monoclinic NbAs2(20-1)/rhombohedral RbTmS2(10-11) stack
functional: ML-r²SCAN+rVV10 with HSE06 band edges
remark: this method failed a lab check; 4f levels left out
electron injection barrier: 1.41 eV

cubic YSb(100)/orthorhombic Rb2P3(011) stack
functional: ML-r²SCAN+rVV10 with HSE06 band edges
remark: this method failed a lab check
electron injection barrier: 0.95 eV

Al4TiO8 (space group C2/m)
functional: ML-DFT (r2SCAN)
optical permittivity ε_opt: 3.53

ZnGa2ON2 (space group P3m1), neutral point defect V_Ga, Ga-rich
functional: ML-DFT (r2SCAN)
E_form: 6.88 eV

BaSnO3/LaGaO3 on K0.5Ag0.5Ta0.75Sb0.25O3(001)
functional: an ML model of a dielectric-dependent hybrid+SOC
remark: this method failed a lab check
valence band lineup (BaSnO3 measured from LaGaO3): -0.61 eV

V9S7(201) (space group C2/m)
functional: ML-DFT (r2SCAN)
E_vac − EF: 3.92 eV

Si0.4375Ge0.5625/Si0.03125Ge0.96875 heterojunction on a (001) Si0.03125Ge0.96875 substrate
functional: ML-HSE06+SOC
remark: this method failed a lab check
conduction band lineup (Si0.03125Ge0.96875 measured from Si0.4375Ge0.5625): 0.28 eV

film of Ru3Tl on a-HfO2
functional: ML-DFT (r2SCAN)
remark: a learned potential made the glass
W_sep (unrelaxed): 0.58 J/m^2